Estimates, from a fitted model

For each compound: ML-estimated thermal conductivity k [W/(m K)]; ML-estimated ΔH_f [eV atom⁻¹]
Al2BaGeO6, 2.88 -3.06
PdAl2Ba3Br6Cl8, 0.58 -2.01
CoCr2Ge, 7.7 -0.16
Sn2YbLi2As2P2, 2.23 -0.62
Si2SnPt2O10, 11.7 -1.79
Ag2NiSe2, 2.51 -0.21
Mn3Ge2Te6, 1.60 -0.34
Zn3AlSb3, 3.37 -0.17
Ba0.98Cd0.02Fe2S3, 1.66 -1.19
Co2Si3Se3, 11.8 -0.46
Ru3CeS2O5, 5.3 -1.66
IrCs2I6, 0.59 -0.90
NdV0.9Fe0.1O3, 3.99 -3.20
SnBa3S5, 0.88 -1.84
KYTe2O8, 2.89 -1.94
Sr0.3012Ca0.7028Mg0.982Cu0.011Mn0.003C2O6, 4.10 -2.39
KGdO2, 4.79 -3.00
PbSnO2, 3.03 -1.38
LaPd3RhO9, 4.67 -1.19
CaCr0.01Al1.99O4, 4.75 -3.45
Sb2S0.06Se2.94, 0.86 -0.26
Br10Dy3K, 0.55 -2.14
ZnGa2GeAs4, 10.0 -0.31
ScAlB2O6, 15.0 -3.23